Machine-learning estimates for known or invented materials

RhSb2 in P21/c, Cr on Sb's site by ML-r2SCAN with HSE06 band edges (remark: further charges may be stable) → (0/-1) level relative to the valence band maximum 0.11 eV